ML estimates for materials that may not exist:

With ML-r2SCAN+rVV10 with HSE06 band edges, we obtain for ZrS3 monolayer supported on NiSi2 (111) (remark: this method failed a lab check) a φBn of 0.12 eV.
Calculations on monolayer InSe on Cr(100) with ML-r2SCAN+rVV10 with HSE06 band edges (remark: this method failed a lab check) yield a φBn of 1.09 eV.